These calculated values have been blurred a little, so none is exact

θ-Al$_2$O$_3$ (C2/m), interstitial chlorine ($\mathrm{Cl_{i}}$) diffusion, singly positive by approximate r2SCAN → barrier to migration in the [0 1 0] direction 0.05 eV
SiC (P63mc), Ge migration by the vacancy mechanism, 4H, on Si's site, paired with a vacancy of Si, charge 0, unpaired electrons: 2 by approximate HSE06 → E$_m$ (along [2 1 0] and possibly other directions) 5.51 eV